Estimates, from a fitted model

For each compound: ML-estimated lattice constant a [ångströms]; ML-estimated Debye temperature [K]; ML-estimated atomic volume [Å³]; ML-estimated total thermal conductivity [W/(cm K)]; ML-estimated Young's modulus [GPa]
tetragonal CrGeAsO₆ (P4₂nm) | 4.63, 656, 9.79, 0.077, 280
tetragonal Ti-In-Fe compound Ti₂InFe₂ (P4₂/mnm) | 5.81, 382, 15.14, 0.085, 170
cubic Ta-Zr-Co compound Ta₀.₂₇Zr₀.₇₃Co₂ (Fd3̄m) | 7.0, 360, 13.64, 0.125, 210
tetragonal Ti-Cu-Al compound TiCuAl₃ (I4mm) | 3.99, 506, 15.33, 0.270, 170
P-62m NdNiPd | 7.0, 220, 17.96, 0.189, 90
I4/mmm EuGe2W2 | 4.31, 261, 19.25, 0.079, 150
R-3c AlB0.6N0.4O3 | 7.8, 675, 10.66, 0.064, 160
cubic Ta-Zr-Co compound Ta₀.₄Zr₀.₆Co₂ (Fd3̄m) | 7.2, 368, 13.46, 0.114, 230
hexagonal Ni₀.₈Rh₁.₂P (nickel rhodium phosphide) (P6̄2m) | 6.4, 360, 12.30, 0.127, 200
rhombohedral Ba₃LaRhO₆ (barium lanthanum rhodium oxide) (R3̄c) | 9.6, 315, 16.69, 0.0111, 120
tetragonal GaC₂ (gallium carbide) (I4/mmm) | 3.35, 389, 13.14, 0.411, 100
P41212 Pr2B5Br21 | 10.2, 128, 31.0, 0.0071, 15
rhombohedral CsCrF₆ (cesium chromium fluoride) (R3̄) | 7.6, 165, 17.32, 0.0113, 16
hexagonal Os-Pt compound Os₀.₉₆Pt₀.₀₄ (P6₃/mmc) | 2.88, 465, 14.08, 0.81, 633
Fm-3m Zr0.63Ti0.37N | 4.17, 643, 11.21, 0.51, 410
tetragonal Nb₅Si₄Pd₄ (I4/m) | 8.1, 385, 15.18, 0.100, 250
trigonal Ba₃As₆N₈O₆ (P3̄) | 7.5, 334, 15.53, 0.0380, 80
R-3m Bi0.9P0.1 | 4.70, 122, 33.1, 0.074, 39
cubic La₂TaInO₇ (lanthanum tantalum indium oxide) (Fd3̄m) | 10.4, 419, 13.89, 0.0161, 200
I4/mmm K2CuO2 | 4.44, 298, 18.27, 0.0264, 51
rhombohedral Fe₂SrB₂O₇ (R32) | 6.4, 462, 11.31, 0.051, 110
hexagonal DyRh₅.₇₅Au₀.₂₅Si₄ (dysprosium rhodium gold silicide) (P6̄m2) | 7.2, 412, 14.41, 0.191, 250
tetragonal CuNi₂As₂ (copper nickel arsenide) (I4/mmm) | 3.68, 284, 13.81, 0.209, 110
hexagonal Ge₂CS (P6₃/mmc) | 4.15, 283, 18.01, 0.170, 69
tetragonal KBa₄AuO₈ (potassium barium gold oxide) (I4/mmm) | 6.14, 277, 18.10, 0.0115, 80
cubic Cu₀.₁Ag₀.₉I (copper silver iodide) (F4̄3m) | 7.6, 108, 33.0, 0.00248, 18
cubic Ca₃Hf₃C (calcium hafnium carbide) (Fd3̄m) | 11.5, 224, 25.8, 0.0336, 65
tetragonal BaNiAs₂Ru (I4/mmm) | 4.07, 253, 20.5, 0.118, 100
hexagonal K₃Nb₃Sn₂S₁₃ (potassium niobium tin sulfide) (P6̄2m) | 9.3, 221, 25.1, 0.0109, 38
R-3c LaGa7Au3 | 8.9, 242, 18.63, 0.164, 100
hexagonal Gd₀.₄Y₀.₆TeMg (P6̄2m) | 5.51, 232, 26.8, 0.0447, 70
hexagonal NH₄V₄O₆Cl (P6/mmm) | 5.91, 467, 10.40, 0.0440, 110